compound; symmetry; system; theory; remark; result
LaAgTa2O7; I-4m2; -; ML-r2SCAN; -; hole effective mass m_p* 4.2 m0
Zn2SiS4; I-42m; -; ML-r2SCANh; without LO-TO splitting; highest-frequency Γ mode without LO–TO splitting 527 1/cm
WMoS4; P-3m1; Co on Mo's site; ML-r2SCAN+rVV10 with HSE06 band edges; further charges may be stable; ε(+/0) − E_v 0.16 eV
junction between β-Ga2O3 and β-Ga0.5Al1.5O3, (001) orientation, at the in-plane lattice constant of β-Ga2O3; -; -; an ML model of a dielectric-dependent hybrid + spin-orbit coupling; this method failed a lab check; VBO (β-Ga2O3 − β-Al1.5Ga0.5O3) 0.28 eV